Surrogate-model predictions

ML-r²SCAN+rVV10 gives a hexagonal Cr2AlC(0001)/cubic CsBr(110) junction (remark: this method failed a lab check: work of separation) a work of separation of 0.47 J/m². ML-r²SCAN+rVV10 predicts that a tetragonal Pd4S(100)/face-centered cubic Pt(111) junction has a work of separation of 3.5 J/m².